Estimated by a model fitted to DFT

{"compound": "Ru(0001) bonded to TiN(001) (rock salt type)", "method": "ML-r2SCAN+rVV10", "remark": "this method has passed no lab check, and failed one on pairs that react", "ideal work of separation [J m-2]": 2.77}
{"compound": "P63/mmc ZrNi3(10-10) deposited on Pm-3m TlBr(110)", "method": "ML-r2SCAN+rVV10", "remark": "this method failed a lab check: work of separation", "ideal work of separation [J m-2]": 1.25}
{"compound": "Fm-3m LiH(100) on Fm-3m Tl2PtCl6(111)", "method": "ML-r2SCAN+rVV10", "ideal work of separation [J m-2]": 0.49}
{"compound": "Pnma SnS(100) deposited on P4mm BaTiO3(210)", "method": "ML-r2SCAN+rVV10", "ideal work of separation [J m-2]": 0.8}
{"compound": "R-3 CaSnF6(01-12) deposited on P42/mnm GeO2(110)", "method": "ML-r2SCAN+rVV10", "ideal work of separation [J m-2]": 0.68}
{"compound": "P6/mmm SrAg5(10-10) on P21/c Bi2O3(010)", "method": "ML-r2SCAN+rVV10", "remark": "this method failed a lab check: work of separation", "ideal work of separation [J m-2]": 0.98}
{"compound": "P21/m ZrS3(001) deposited on Pa-3 ZnSe2(110)", "method": "ML-r2SCAN+rVV10", "ideal work of separation [J m-2]": 0.26}
{"compound": "P42/mnm Ti2N(110) deposited on Fm-3m Rb2O(111)", "method": "ML-r2SCAN+rVV10", "remark": "this method failed a lab check: work of separation", "ideal work of separation [J m-2]": 0.76}
{"compound": "P21/c Ca3WO6(001) on C2/m Al2O3(100)", "method": "ML-r2SCAN+rVV10", "ideal work of separation [J m-2]": 1.45}
{"compound": "Pnma Ru2Si(001) deposited on Pmc21 AlGaN2(100) [wurtzite (11-20)]", "method": "ML-r2SCAN+rVV10", "remark": "this method failed a lab check: work of separation", "ideal work of separation [J m-2]": 2.12}
{"compound": "R-3m CaCN2(01-12) deposited on Pna21 CdP2(100)", "method": "ML-r2SCAN+rVV10", "ideal work of separation [J m-2]": 0.73}
{"compound": "Mg(0001) bonded to CaMoO4(112) (scheelite type)", "method": "ML-r2SCAN+rVV10", "remark": "this method failed a lab check: a work of adhesion's change between two substrates", "ideal work of separation [J m-2]": 0.79}
{"compound": "I4/mmm MoSi2(001) deposited on P-3m1 NiTe2(0001)", "method": "ML-r2SCAN+rVV10", "ideal work of separation [J m-2]": 1.12}
{"compound": "P213 PtAl(100) deposited on Fm-3m Pt(110)", "method": "ML-r2SCAN+rVV10", "ideal work of separation [J m-2]": 3.77}
{"compound": "Pnnm FeP2(101) on P4/nmm AgLaOS(001)", "method": "ML-r2SCAN+rVV10", "ideal work of separation [J m-2]": 1.48}
{"compound": "Pm-3n Nb3Au(110) deposited on Imm2 Cu2SnTe3(010)", "method": "ML-r2SCAN+rVV10", "ideal work of separation [J m-2]": 2.68}